Values estimated by a neural network for known or invented materials.

compound & space group & system & functional & remark & result \\
\hline
non-crystalline Ga₃₂Sn₆Se₃₀S₃₂ (at.%) & - & - & ML-r2SCAN+D3 & a learned potential made the glass & formation energy per atom (ΔEf) -0.6 eV/atom \\
Ca₂TeSe & P2₁ & - & ML-r2SCAN and r2SCAN+rVV10 & - & static dielectric constant κ 12 \\
non-crystalline (Ta₂O₅)₀.₆₁₃(ZrO₂)₀.₂₉(HfO₂)₀.₀₉₇ & - & - & ML-r2SCAN+rVV10 & a learned potential made the glass & formation energy per atom (E_form) -3.2 eV/atom \\
ruthenium dioxide & P2₁/c & titanium incorporated on the ruthenium sublattice & ML-HSE06 & further charges may be stable & acceptor ionization energy (0/-) 0.9 eV \\
a-HfO₂–Ru₃Si interface, with 2 interfacial O atoms per nm² & - & - & ML-r2SCAN & a learned potential made the glass; this method failed a lab check & effective metal work function 4.7 eV \\
C₁₄H₁₈N₄ & Pc & - & ML-HSE06 & - & predicted band gap Eg 3.9 eV \\
CsBC₃BrF₉ & P2₁3 & 300 K & ML-r2SCAN & - & lattice thermal conductivity without isotope scattering 0.5 W m-1 K-1 \\
Nd₈Br₇ClO₈ & C2/c & - & ML-r2SCAN and r2SCAN+rVV10 & - & static dielectric constant κ 13 \\
Cd2Ni3O8 & C2/m & (110) surface, from the bulk band edges & ML-r2SCAN+U & - & ionization potential (IP) 6.4 eV \\
amorphous SiO2/HfO2 with an oxide layer of 50% Gd and 50% Sn & - & - & ML-r2SCAN & a learned potential made the glass; this method failed a lab check; the HfO2 is largely crystalline & Vt shift -0.23 V \\
cadmium sulfide & Fm-3m & lithium incorporated on the cadmium sublattice & ML-HSE06 & further charges may be stable & acceptor ionization energy (0/-) 0.1 eV \\
a-SiO₂/a-HfO₂ interface with Ti–P oxide interlayer (cation ratio 75:25) & - & - & ML-r2SCAN & a learned potential made the glass; this method failed a lab check; the HfO2 is largely crystalline & Vt shift -0.21 V \\